# Surrogate-model predictions for real and hypothetical materials

When amorphous Ni54Al26Si20 oxynitride with 59% N is calculated with ML-r2SCAN+rVV10 (remark: a learned potential made the glass), the density is 4.25 g/cm3. We ran ML-r2SCAN+rVV10 on amorphous Ge0.13Sb0.53P0.34 (remark: a learned potential made the glass) and found that its density is 5.18 g/cm3. When amorphous Ni62Ti27La11 oxide is calculated with ML-r2SCAN+rVV10 (remark: a learned potential made the glass), the density is 5.30 g/cm3. When amorphous Bi15Ga44Se41 is calculated with ML-r2SCAN+rVV10 (remark: a learned potential made the glass), the density is 5.60 g/cm3. We ran ML-r2SCAN+rVV10 on amorphous As43Ge24S33 (remark: a learned potential made the glass) and found that its density is 3.93 g/cm3. We ran ML-r2SCAN+rVV10 on amorphous Sb28Se49S23 (remark: a learned potential made the glass) and found that its density is 4.57 g/cm3. We ran ML-r2SCAN+rVV10 on amorphous Ti0.36Al0.32Si0.32O1.84 (remark: a learned potential made the glass) and found that its density is 3.02 g/cm3. When amorphous Ge33Sb16S51 is calculated with ML-r2SCAN+rVV10 (remark: a learned potential made the glass), the density is 3.85 g/cm3. When amorphous Sn0.58W0.24In0.18O2.15 is calculated with ML-r2SCAN+rVV10 (remark: a learned potential made the glass), the density is 6.64 g/cm3. We ran ML-r2SCAN+rVV10 on amorphous Ge0.31Sb0.26Se0.11S0.32 (remark: a learned potential made the glass) and found that its density is 4.49 g/cm3. When amorphous Ca73Ti21La6 is calculated with ML-r2SCAN meta-GGA (remark: a learned potential made the glass), the density is 2.12 g/cm3. When amorphous SiYCaOxNy (Si:Y:Ca = 58:23:19, O:N = 53:47) is calculated with ML-r2SCAN+rVV10 (remark: a learned potential made the glass), the density is 3.49 g/cm3. We ran ML-r2SCAN+rVV10 on amorphous Zr53Hf31Si16 oxide (remark: a learned potential made the glass) and found that its density is 6.23 g/cm3. We ran ML-r2SCAN+rVV10 on amorphous As35Se19S46 (remark: a learned potential made the glass) and found that its density is 3.40 g/cm3. We ran ML-r2SCAN+rVV10 on amorphous Zr0.56Si0.27La0.17O1.915 (remark: a learned potential made the glass) and found that its density is 4.85 g/cm3. We ran ML-r2SCAN meta-GGA on amorphous Co0.58Ta0.18Fe0.14Mo0.1 (remark: a learned potential made the glass) and found that its density is 11.04 g/cm3. We ran ML-r2SCAN meta-GGA on amorphous Ni0.6Ta0.25Hf0.15 (remark: a learned potential made the glass) and found that its density is 12.81 g/cm3. We ran ML-r2SCAN meta-GGA on amorphous Ni0.52Y0.42Si0.06 (remark: a learned potential made the glass) and found that its density is 6.16 g/cm3. When amorphous Al43La23Ba19Si15 oxide is calculated with ML-r2SCAN+rVV10 (remark: a learned potential made the glass), the density is 4.36 g/cm3. When amorphous ZnSiAlOxNy (Zn:Si:Al = 53:36:11, O:N = 50:50) is calculated with ML-r2SCAN+rVV10 (remark: a learned potential made the glass), the density is 4.06 g/cm3. When amorphous BaAlOxNy (Ba:Al = 61:39, O:N = 24:76) is calculated with ML-r2SCAN+rVV10 (remark: a learned potential made the glass), the density is 4.77 g/cm3. We ran ML-r2SCAN+rVV10 on amorphous Sc0.44Sb0.2Se0.36 (remark: a learned potential made the glass) and found that its density is 4.71 g/cm3. We ran ML-r2SCAN+rVV10 on amorphous Ca0.43Al0.41Si0.16O1.365 (remark: a learned potential made the glass) and found that its density is 2.88 g/cm3. When amorphous Sc65Zr35 oxide is calculated with ML-r2SCAN+rVV10 (remark: a learned potential made the glass), the density is 4.53 g/cm3. We ran ML-r2SCAN+rVV10 on amorphous Ta0.71Y0.17Zr0.12O2.27 (remark: a learned potential made the glass) and found that its density is 7.20 g/cm3. We ran ML-r2SCAN meta-GGA on amorphous Fe0.53Ta0.14Hf0.11Si0.22 (remark: a learned potential made the glass) and found that its density is 9.82 g/cm3. We ran ML-r2SCAN+rVV10 on amorphous In0.77Ti0.18Ga0.05O1.59 (remark: a learned potential made the glass) and found that its density is 6.35 g/cm3. When amorphous Ga47In30Sn23 oxide is calculated with ML-r2SCAN+rVV10 (remark: a learned potential made the glass), the density is 6.15 g/cm3. When amorphous Si91Al9 oxynitride with 34% N is calculated with ML-r2SCAN+rVV10 (remark: a learned potential made the glass), the density is 2.63 g/cm3. We ran ML-r2SCAN+rVV10 on amorphous AlBZrHfOxNy (Al:B:Zr:Hf = 58:29:10:3, O:N = 88:12) (remark: a learned potential made the glass) and found that its density is 3.42 g/cm3. When amorphous Ba0.53Si0.47O1.47 is calculated with ML-r2SCAN+rVV10 (remark: a learned potential made the glass), the density is 4.37 g/cm3. We ran ML-r2SCAN meta-GGA on amorphous Fe66Al21Zr13 (remark: a learned potential made the glass) and found that its density is 6.50 g/cm3.